ML estimates for materials that may not exist.

| Crystal | Theory | Result |
|---|---|---|
| ZrW2 (110) (Fd-3m)/ZrH2 (101) (I4/mmm) interface, coincidence cell 2 | ML-r2SCAN+rVV10 | work function of ZrW2 minus that of ZrH2 0.31 eV |
| NbAu2 (11-20) (P6/mmm)/ZrMo2 (111) (Fd-3m) interface | ML-r2SCAN+rVV10 | work function of NbAu2 minus that of ZrMo2 0.55 eV |
| P4/mmm TaRu(101) on Fm-3m LaMg3(110) | ML-r2SCAN+rVV10 | work function of TaRu minus that of LaMg3 1.05 eV |
| NiS (11-20) (R3m)/Co (0001) (P63/mmc) interface | ML-r2SCAN+rVV10 | work function of NiS minus that of Co 0.58 eV |
| AuSn (0001) (P63/mmc)/Ti3Al (10-10) (P63/mmc) interface, coincidence cell 3 | ML-r2SCAN+rVV10 | work function of AuSn minus that of Ti3Al 0.92 eV |
| Mg (0001) (P63/mmc)/In (110) (I4/mmm) interface | ML-r2SCAN+rVV10 | work function of Mg minus that of In -0.18 eV |
| Na (110) (Im-3m)/SiTe2 (10-10) (P-3m1) interface | ML-r2SCAN+rVV10 | work function of Na minus that of SiTe2 -1.94 eV |
| TaO2 (110) (P42/mnm)/ThN (110) (Fm-3m) interface | ML-r2SCAN+rVV10 | work function of TaO2 minus that of ThN 1.29 eV |
| Ti3AlC (100) (Pm-3m)/Cu (100) (Fm-3m) interface, coincidence cell 4 | ML-r2SCAN+rVV10 | work function of Ti3AlC minus that of Cu -0.24 eV |
| Im-3m Mo(100) on Pnma Ir3Si4(100) | ML-r2SCAN+rVV10 | work function of Mo minus that of Ir3Si4 -0.70 eV |
| Sn (110) (I41/amd)/Nb3Al2C (110) (P4132) interface | ML-r2SCAN+rVV10 | work function of Sn minus that of Nb3Al2C 0.54 eV |
| BaPd (010) (Cmcm)/Ti2GaC (0001) (P63/mmc) interface | ML-r2SCAN+rVV10 | work function of BaPd minus that of Ti2GaC -2.66 eV |
| Os (0001) (P63/mmc)/LiPd (10-11) (P-6m2) interface | ML-r2SCAN+rVV10 | work function of Os minus that of LiPd 1.78 eV |
| Pm-3m YZn(110) on Fm-3m Pd(111) | ML-r2SCAN+rVV10 | work function of YZn minus that of Pd -1.60 eV |
| Pm-3m HfRu(100) on P63/mmc Ti(0001) | ML-r2SCAN+rVV10 | work function of HfRu minus that of Ti -0.46 eV |
| HoHg (110) (Pm-3m)/Pd3B (010) (Pnma) interface | ML-r2SCAN+rVV10 | work function of HoHg minus that of Pd3B -0.71 eV |
| Al (111) (Fm-3m)/TiN (100) (Fm-3m) interface | ML-r2SCAN+rVV10 | work function of Al minus that of TiN 1.35 eV |
| Ru (0001) (P63/mmc)/BaNb7O9 (001) (P4/mmm) interface | ML-r2SCAN+rVV10 | work function of Ru minus that of BaNb7O9 2.16 eV |
| TiAl (110) (P4/mmm)/NbB2 (10-11) (P6/mmm) interface, coincidence cell 2 | ML-r2SCAN+rVV10 | work function of TiAl minus that of NbB2 -0.27 eV |
| Pd (100) (Fm-3m)/Ni2Ge (100) (Pnma) interface | ML-r2SCAN+rVV10 | work function of Pd minus that of Ni2Ge 0.36 eV |
| P63/mmc Lu(0001) on Cmcm NbB(010) | ML-r2SCAN+rVV10 | work function of Lu minus that of NbB -0.51 eV |
| Fe (111) (Im-3m)/Zr (0001) (P63/mmc) interface | ML-r2SCAN+rVV10 | work function of Fe minus that of Zr -0.44 eV |
| CoSi2 (111) (Fm-3m)/RuAl (111) (Pm-3m) interface | ML-r2SCAN+rVV10 | work function of CoSi2 minus that of RuAl 0.64 eV |
| PtCoO2 (0001) (R-3m)/Pt2B (0001) (P63/mmc) interface | ML-r2SCAN+rVV10 | work function of PtCoO2 minus that of Pt2B -0.27 eV |
| Ta3B2 (111) (P4/mbm)/PdS (10-10) (P63/mmc) interface | ML-r2SCAN+rVV10 | work function of Ta3B2 minus that of PdS -0.96 eV |
| P63/mmc AuSn(0001) on P63/mmc Pm(0001) | ML-r2SCAN+rVV10 | work function of AuSn minus that of Pm 1.26 eV |
| TmAu (100) (Pm-3m)/NiSi2 (110) (Fm-3m) interface | ML-r2SCAN+rVV10 | work function of TmAu minus that of NiSi2 -1.05 eV |
| R-3m Sb(0001) on P63/mmc AlTi4N3(0001) | ML-r2SCAN+rVV10 | work function of Sb minus that of AlTi4N3 -0.65 eV |
| NbB2 (10-11) (P6/mmm)/MoO2 (010) (P21/c) interface | ML-r2SCAN+rVV10 | work function of NbB2 minus that of MoO2 -1.54 eV |
| TaIr3 (110) (Pm-3m)/Ni3C (10-14) (R-3c) interface | ML-r2SCAN+rVV10 | work function of TaIr3 minus that of Ni3C 0.08 eV |
| Zr2Se (010) (Pnnm)/TmTl (110) (Pm-3m) interface, coincidence cell 2 | ML-r2SCAN+rVV10 | work function of Zr2Se minus that of TmTl -0.12 eV |
| NbSe2 (0001) (P63/mmc)/NiSi (011) (Pnma) interface, coincidence cell 2 | ML-r2SCAN+rVV10 | work function of NbSe2 minus that of NiSi 1.03 eV |